Calculated results with some random noise added

formula	space group	case	functional	remark	result
wurtzite AlN	-	first-neighbour pair formed by Mg on the Al sublattice and the Be-on-Al substitution	approximate HSE06	-	energy of the 0/-1 transition below the conduction band bottom 4.79 eV
wurtzite GaN	-	C_N-Ge_Ga pair	approximate HSE06	-	binding energy associated with C_N(0) + Ge_Ga(+1) → C_N–Ge_Ga(+1) 0.11 eV
3C-SiC	-	B_C-V_C pair	approximate HSE06	-	ε(+1/0) above the valence band maximum 2.52 eV
bulk 2H-MoS2	-	N on the S sublattice with a vacant Mo site as its nearest neighbour	approximate HSE06	N_S–v_Mo(-1) can rearrange into a lower defect; N_S–v_Mo can rearrange into a lower defect	association energy for N_S(0) + v_Mo(-1) → N_S–v_Mo(-1) 0.25 eV
zincite (ZnO)	-	complex of Al in place of one Zn atom and a Li_Zn substitution	approximate HSE06	a level of Li_Zn(0) may be missing; Li_Zn probably holds its hole too weakly here	complex binding energy with E_F at the valence band's top 0.53 eV
Si-I	-	N-on-Si substitution paired with Ge at a site normally held by Si at nearest-neighbour distance	approximate HSE06	-	+1/0 level, VBM-referenced 0.2 eV
zinc-blende SiGe	-	P at a site normally held by Si directly beside interstitial H, an ordered alloy	approximate HSE06	P_Si(+1) can rearrange into a lower defect	binding energy of the neutral pair 1.88 eV
zinc-blende GaAs	-	As_Ga-C_As complex	approximate HSE06	-	transition level above valence band (+1/0) 1.08 eV
polar orthorhombic HfO2	-	vacant Hf site and F at a site normally held by O side by side	approximate HSE06	F_O–v_Hf(+1) can rearrange into a lower defect; the host may rearrange around F_O–v_Hf(+1); the host may rearrange around F_O–v_Hf(0); F_O–v_Hf can rearrange into a lower defect	E(+1/0) − E_VBM 1.34 eV
Y2O3	Ia-3	K interstitial [+1], bixbyite	approximate HSE06	-	hopping barrier for long-range diffusion (in all three dimensions) 1.43 eV
diamond	-	Al on C's site next to Sn on C's site	approximate HSE06	-	0/-1 charge-state transition energy above the VBM 3.63 eV
BN	-	+1 state of the Au interstitial, hexagonal	approximate r2SCAN	-	hopping barrier for long-range diffusion (within the (0 0 1) plane) 0.28 eV
α-quartz SiO2	P3221	K interstitial beside substitutional Hf on the Si sublattice	approximate HSE06	the host may rearrange around Hf_Si–K_i(-1); the host may rearrange around K_i(-1)	complex binding energy, Hf_Si(0) + K_i(-1) → Hf_Si–K_i(-1) 0.42 eV
anatase (TiO2)	-	N on O's site next to a vacancy of O	approximate HSE06	N_O–v_O(+1) is lower with its parts further apart; a level of N_O–v_O may be missing	binding energy (positive if they attract) (N_O(-1) + v_O(+2) → N_O–v_O(+1)) 0.19 eV
Si2N2O	Cmc21	interstitial Pd diffusion, orthorhombic, charge 0	approximate HSE06	-	rate-limiting migration barrier (along [0 0 1]) 0.5 eV
hexagonal La2O3	P-3m1	Sr_La substitution beside Al at a La site	approximate HSE06	the host may rearrange around Al_La–Sr_La(+1)	E(+1/0) − E_VBM 0.64 eV
Ga2O3	C2/m	B migration by the vacancy mechanism, β-phase, on Ga's site, paired with a vacancy of Ga, charge -3	approximate r2SCAN	-	hopping barrier for long-range diffusion (along [0 1 0]) 2.43 eV
α-Al2O3	-	complex of the Al vacancy and a H atom at an interstitial site	approximate HSE06	v_Al can rearrange into a lower defect	binding energy of the pair in charge state -2 2.72 eV
wurtzite BeO	-	V_O vacancy	approximate HSE06	-	energy of the +1/0 transition above the valence band top 4.25 eV
monoclinic ZrO2	-	1NN complex of the Ti-on-Zr substitution with C on the O sublattice	approximate HSE06	some electrons of C_O–Ti_Zr(-3) may be the host's own	-2/-3 level below the conduction band minimum 0.49 eV
β-Si3N4	-	H_i defect paired with a single C atom replacing Si at nearest-neighbour distance	approximate HSE06	-	binding energy of the complex formed via C_Si(-2) + H_i(-1) → C_Si–H_i(-3) 1.11 eV
InGaZnO4	P2/m	N_O substitution next to a vacant zinc site, an ordered alloy	approximate HSE06	N_O–v_Zn can rearrange into a lower defect	fixed-charge binding energy for N_O(0) + v_Zn(-2) → N_O–v_Zn(-2) 0.12 eV
2H-WSe2	-	complex of a V_Se vacancy and a missing tungsten atom	approximate HSE06	a lower state of v_Se–v_W(-1) may be missing	binding energy (positive if they attract) (v_Se(0) + v_W(-1) → v_Se–v_W(-1)) 1.95 eV
zinc-blende InP	-	arsenic replacing an indium atom	approximate HSE06	-	energy of the +2/+1 transition above the valence band top 1.12 eV